These calculated values have been blurred a little, so none is exact.

Approximate r2SCAN+rVV10 with HSE06 band edges puts the conduction band lineup (PtSSe measured from WSi2N4) for PtSSe/WSi2N4 bilayer at -0.5 eV.
In this work, the trap level Et − Ev (+/0) for Ti on In's site next to Zn on In's site in bixbyite In2O3 (Ia-3) at the approximate PBE0 level is 0.93 eV.
For Ga migration by the vacancy mechanism in Rh (Fm-3m, fcc, on Rh's site, paired with a vacancy of Rh), approximate r2SCAN gives the maximum E_saddle among steps that move the dopant as 0.9 eV.
In approximate HSE06, the trap depth Ec − Et (0/−) associated with the vacancy–hafnium complex (VSi–HfSi) in beta-Si3N4 (remark: Hf_Si–v_Si(0) can rearrange into a lower defect; the host may rearrange around Hf_Si–v_Si(0); the host may rearrange around Hf_Si–v_Si(-1); Hf_Si–v_Si can rearrange into a lower defect) is 4.18 eV.
Within the approximate HSE06 approximation, the binding energy Eb for neutral pair from neutral constituents (energy cost of separating the pair) for the yttrium–aluminum complex (YHf–AlSi) in zircon-type HfSiO4 takes the value 0.23 eV.
Evaluating the interfacial segregation energy (Ge bulk reference) for an interstitial hydrogen impurity at the film-substrate interface of Si0.5Ge0.5 on Ge(001) (1.55 x 10^14 cm^-2) (remark: the alloy is an ordered stand-in) with approximate r2SCAN gives -0.14 eV.
